Estimates for ideal, clean interfaces

orthorhombic Hf3AlN(010) deposited on cubic MgSe2(110) was studied in ML-predicted r2SCAN+rVV10 (remark: this method failed a lab check: work of separation), where its interfacial work of separation equals 3.8 J m-2.
cubic InP(110) deposited on cubic Rb2Te(111) was studied in ML-predicted r2SCAN+rVV10, where its interfacial work of separation equals 0.2 J m-2.
cubic K2Pt(110) deposited on orthorhombic MgSiN2(010) was studied in ML-predicted r2SCAN+rVV10, where its interfacial work of separation equals 0.8 J m-2.
Immm Ti3B4(001) on Pnma NiSi(111) was studied in ML-predicted r2SCAN+rVV10, where its interfacial work of separation equals 4.2 J m-2.
Within ML-predicted r2SCAN+rVV10, orthorhombic PtGe2(110) deposited on pyrite-type PdAs2(111) is found to have an interfacial work of separation of 1.8 J m-2.
cubic TbHg(111) deposited on cubic PtAl(111) was studied in ML-predicted r2SCAN+rVV10, where its interfacial work of separation equals 3.4 J m-2.
Within ML-predicted r2SCAN+rVV10, Pm-3m YAg(111) on C2/c LaNbO4(010) (remark: this method failed a lab check: work of separation) is found to have an interfacial work of separation of 1.3 J m-2.
Within ML-predicted r2SCAN+rVV10, orthorhombic FeP2(101) deposited on cubic GaSb(110) is found to have an interfacial work of separation of 1.1 J m-2.